Neural-network predictions for materials that may not exist (not first-principles results):

compound & space group & functional & energy width ΔE of the hyperbolic window [eV] \\
\hline
GeNi3SSi & P42/mmc & ML-r²SCAN & 0.00 \\